Surrogate-model predictions:

tricalcium tungstate (010) with a thulium oxyiodide (001) overlayer, lattice match 2 by ML-r²SCAN+rVV10 (remark: this method failed a lab check) => work of separation W_sep 0.30 J/m²
gallium(II) sulfide (0001) with a sodium chloride (100) overlayer by ML-r²SCAN+rVV10 (remark: this method failed a lab check) => work of separation W_sep 0.18 J/m²
aluminum arsenide (110) with a xenon tetrafluoride (102̄) overlayer by ML-r²SCAN+rVV10 (remark: this method failed a lab check) => work of separation W_sep 3.86 J/m²
TmTl(110) with a Zr₅Te₄(100) overlayer, lattice match 3 by ML-r²SCAN+rVV10 (remark: this method failed a lab check) => work of separation W_sep 1.04 J/m²
rhodium(111) with a β-Co(111) overlayer by ML-r²SCAN+rVV10 (remark: this method failed a lab check) => work of separation W_sep 5.04 J/m²
C2/m CoGe(110) on C2/c MgGeO3(110) by ML-r²SCAN+rVV10 (remark: this method failed a lab check) => work of separation W_sep 0.92 J/m²
Sr₂GeSe₄(010) with a potassium bromide (100) overlayer by ML-r²SCAN+rVV10 (remark: this method failed a lab check) => work of separation W_sep 0.38 J/m²
BaAg₂(011) with a dicobalt silicide (001) overlayer by ML-r²SCAN+rVV10 (remark: this method failed a lab check) => work of separation W_sep 1.91 J/m²